Surrogate-model predictions for real and hypothetical materials (not first-principles results).

[ML-HSE06+SOC] GaSb/In0.0625Ga0.9375Sb on GaSb(001) (remark: this method failed a lab check): hole barrier from the first layer into the second = 0.0 eV
[ML-r2SCAN meta-GGA] LaY7P4Se3 [C2/m]: resistivity at 300 K = 26 μΩ cm
[ML-r2SCAN meta-GGA] Sn solute in Ru at 750 K: free energy of segregation to grain boundaries = -0.7 eV
[ML-r2SCAN+rVV10] two-layer TaTi2Se3 slab (remark: this method failed a lab check): work of separation = 0.44 J/m²